compound; space group; method; absorption cross section per particle volume (C_abs/V) for a small sphere immersed in water, 700 to 1350 nm [μm²/μm³]
Ca₃Al₃In₄Ga₈Ni₂; P3̄m1; ML-r²SCAN; 3.46